Neural-network predictions.

PW2Ti2Se4 [C2/m] / ML-HSE06 / predicted band gap 0.00 eV
C9Ag8Cl3WO2 [P-1] / ML-HSE06 / predicted band gap 0.09 eV